Estimated by a model fitted to DFT

{"formula": "Fm-3m Ir(110) on Fm-3m Co2FeAl(100)", "xc": "ML-estimated r²SCAN+rVV10", "work of separation [J/m²]": 5.1}
{"formula": "HfN(100) on LuNbO4(010)", "xc": "ML-estimated r²SCAN+rVV10", "remark": "this method failed a lab check: work of separation", "work of separation [J/m²]": 1.45}
{"formula": "Cmce CoGe2(110) on Pm-3m YB6(110)", "xc": "ML-estimated r²SCAN+rVV10", "work of separation [J/m²]": 2.9}
{"formula": "NbAs(001) on KI(100)", "xc": "ML-estimated r²SCAN+rVV10", "remark": "this method failed a lab check: work of separation", "work of separation [J/m²]": 0.7}
{"formula": "PrMg(110) on MnPt(101)", "xc": "ML-estimated r²SCAN+rVV10", "work of separation [J/m²]": 2.76}
{"formula": "body-centered cubic W(110) on Pd3B(110)", "xc": "ML-estimated r²SCAN+rVV10", "work of separation [J/m²]": 4.31}
{"formula": "PdCu3(100) on ZrGe(010)", "xc": "ML-estimated r²SCAN+rVV10", "work of separation [J/m²]": 3.14}
{"formula": "Pd(001) on TaB(101)", "xc": "ML-estimated r²SCAN+rVV10", "remark": "this method has passed no lab check, and failed one on pairs that react", "work of separation [J/m²]": 4.22}
{"formula": "Po(100) on LiTl(100)", "xc": "ML-estimated r²SCAN+rVV10", "work of separation [J/m²]": 1.42}
{"formula": "Zr(10-11) on BaPd(010)", "xc": "ML-estimated r²SCAN+rVV10", "work of separation [J/m²]": 1.82}
{"formula": "PtAl(111) on Yb(111)", "xc": "ML-estimated r²SCAN+rVV10", "work of separation [J/m²]": 3.7}
{"formula": "SnSb2Te4(0001) on RbPrSe2(0001)", "xc": "ML-estimated r²SCAN+rVV10", "work of separation [J/m²]": 0.35}
{"formula": "Ca3PN(100) on RuSi(100)", "xc": "ML-estimated r²SCAN+rVV10", "work of separation [J/m²]": 2.04}
{"formula": "VB(010) on HfSiO4(110)", "xc": "ML-estimated r²SCAN+rVV10", "remark": "this method failed a lab check: work of separation", "work of separation [J/m²]": 1.97}
{"formula": "Cmcm Pd3S(001) on I4/mcm Cr5B3(001)", "xc": "ML-estimated r²SCAN+rVV10", "work of separation [J/m²]": 4.06}
{"formula": "Pm-3m TbMg(100) on I41md NbP(001)", "xc": "ML-estimated r²SCAN+rVV10", "work of separation [J/m²]": 3.39}
{"formula": "CoPt(100) on BaO(100)", "xc": "ML-estimated r²SCAN+rVV10", "remark": "this method failed a lab check: work of separation", "work of separation [J/m²]": 1.18}
{"formula": "Pm-3m TiTc(100) on R-3m Ca2PI(0001)", "xc": "ML-estimated r²SCAN+rVV10", "remark": "this method failed a lab check: work of separation", "work of separation [J/m²]": 0.61}
{"formula": "NbSe2(0001) on MgO(100)", "xc": "ML-estimated r²SCAN+rVV10", "remark": "this method failed a lab check: work of separation", "work of separation [J/m²]": 0.57}
{"formula": "cubic CsPbBr3(110) on Li2AgSb(110)", "xc": "ML-estimated r²SCAN+rVV10", "work of separation [J/m²]": 0.7}
{"formula": "Ru(10-11) on WS2(0001)", "xc": "ML-estimated r²SCAN+rVV10", "remark": "this method failed a lab check: work of separation", "work of separation [J/m²]": 1.46}
{"formula": "ThN(100) on Sc2Si2O7(110)", "xc": "ML-estimated r²SCAN+rVV10", "remark": "this method failed a lab check: work of separation", "work of separation [J/m²]": 1.38}
{"formula": "NiSi(111) on SrMg2As2(0001)", "xc": "ML-estimated r²SCAN+rVV10", "remark": "this method failed a lab check: work of separation", "work of separation [J/m²]": 1.77}
{"formula": "I4/mmm NbGa3(101) on P-3m1 Sm2O2S(01-11)", "xc": "ML-estimated r²SCAN+rVV10", "remark": "this method failed a lab check: work of separation", "work of separation [J/m²]": 1.24}